Estimates for ideal, clean interfaces

tetragonal niobium arsenide (101) on top of β-Li3Sb (100) was studied in estimated r²SCAN+rVV10 (remark: this method failed a lab check: work of separation), where its interfacial work of separation equals 1.29 J/m^2.
Within estimated r²SCAN+rVV10, cubic tantalum carbide (100) on top of monoclinic tantalum oxynitride (100) (remark: this method failed a lab check: work of separation) is found to have an interfacial work of separation of 1.32 J/m^2.